A fitted model's guesses for known or invented materials

Formula, Symmetry, Method, Result
triclinic B3 In2 Nb6 O25 Tb3, "P-1, No. 2", ML-r2SCAN0, high-frequency dielectric constant ε∞ 3.9
monoclinic Bi2 O12 W3, "C2/c, No. 15", ML-HSE06, high-frequency dielectric constant ε∞ 4.6
monoclinic O15 Rb2 Si6 Ti1, "Cc, No. 9", ML-HSE06, high-frequency dielectric constant ε∞ 2.5
tetragonal Ag2 In2 Te5 Zn1, "I-42d, No. 122", ML-r2SCAN, r2SCAN-calculated ε_inf 10
triclinic B2 In2 Mo3 Ni6 O21, "P1, No. 1", ML-HSE06, high-frequency dielectric constant ε∞ 4.3
cubic Al3 Br1 K4 O12 Si3, "P-43n, No. 218", ML-r2SCAN, high-frequency dielectric constant ε∞ 2.3
NaSbP2S6, P21/c, ML-HSEsol, high-frequency dielectric constant ε∞ 5.7
monoclinic Cu6 Mg1 Ni1 O15, "C2/m, No. 12", ML-HSE06, high-frequency dielectric constant ε∞ 6.5
CaNb2S6, C2/m, "ML-HSE06, on the structure from r2SCAN", HSE06 electronic dielectric constant 7.8
orthorhombic Al1 I1 O1, "Pmmn, No. 59", ML-r2SCAN and r2SCAN+rVV10, high-frequency dielectric constant ε∞ 4.0
trigonal Al2 C1 Ca1 O2, "P-3m1, No. 164", ML-HSE06, high-frequency dielectric constant ε∞ 4.5
orthorhombic Hf1 O32 Sn15, "Pnma, No. 62", ML-HSE06, high-frequency dielectric constant ε∞ 4.0
tetragonal Cl19 Na13 Sr3, "I4/mmm, No. 139", ML-r2SCAN and r2SCAN+rVV10, high-frequency dielectric constant ε∞ 2.4
monoclinic K2 S3 Th1, "C2/m, No. 12", ML-r2SCAN, r2SCAN-calculated ε_inf 4.1
orthorhombic Ag4 Bi2 S5, "Pnna, No. 52", ML-r2SCAN, r2SCAN-calculated ε_inf 10
tetragonal Ga2 Li1 O2 P1, "I-4m2, No. 119", ML-r2SCAN, r2SCAN-calculated ε_inf 5.1